Approximate values from a learned model for possibly hypothetical materials (not first-principles results):

1. Ba0.5Sr0.5TiO3/PbZrO3 on K0.5Ag0.5TaO3(001): an ML model of a dielectric-dependent hybrid + spin-orbit coupling (remark: this method failed a lab check) electron barrier from the first layer into the second 0.55 eV
2. K0.5Na0.5TaO3/LaLuO3 on BiScO3(001): an ML model of a dielectric-dependent hybrid + spin-orbit coupling (remark: this method failed a lab check) electron barrier from the first layer into the second 3.19 eV
3. PbZrO3/La0.5Bi0.5InO3 heterojunction on a (001) Sr0.5Pb0.5ZrO3 substrate: an ML model of a dielectric-dependent hybrid + spin-orbit coupling (remark: this method failed a lab check) electron barrier from the first layer into the second 0.37 eV
4. Ba0.5Sr0.5ZrO3/La0.5Y0.5ScO3 heterojunction on a (001) SrTiO3 substrate: an ML model of a dielectric-dependent hybrid + spin-orbit coupling (remark: this method failed a lab check) electron barrier from the first layer into the second 1.34 eV